Values estimated by a neural network for possibly hypothetical materials:

[ML-DFT-r2SCAN] ZrSe [Pnma, no. 62], (011)-oriented surface: work function Φ = 3.63 eV